Surrogate-model predictions

| Crystal | Space group | System | Functional | Remark | Result |
|---|---|---|---|---|---|
| beta-Ga2O3 | - | S_O–Ba_Ga | surrogate HSE | shallow levels aren't counted | (+1/−1) CTL below the CBM 1.94 eV |
| alpha-Al2O3 | R-3c | P on Al's site next to a vacancy of O | ML-estimated HSE | - | Eb for neutral pair from neutral constituents (isolated defects minus complex) 1.51 eV |
| rhombohedral LaAlO3 | R-3c | As on O's site next to interstitial N | ML-HSE | shallow levels aren't counted | (+2/+1) CTL above the VBM 2.39 eV |
| 3C-SiC | - | interstitial tungsten (W_i) diffusion, neutral charge state | surrogate r²SCAN | - | migration barrier 2.06 eV |
| GaN | - | C_i–Sc_Ga | surrogate HSE | - | Eb for Fermi level in the middle of the gap (isolated defects minus complex) 0.34 eV |
| AlN | - | Te_N–Ca_Al | ML-estimated HSE | - | Eb for Ca_Al′ + Te_N• → (Ca_Al–Te_N)× (isolated defects minus complex) 0.77 eV |
| 2H-WS2 | P63/mmc | Fe on W's site next to a vacancy of S | ML-estimated HSE | - | Eb for Fe_W× + V_S′ → (Fe_W–V_S)′ (isolated defects minus complex) 0.52 eV |
| m-HfO2 | - | Na_Hf–In_Hf | ML-predicted HSE | shallow levels aren't counted | (+1/0) CTL above the VBM 0.49 eV |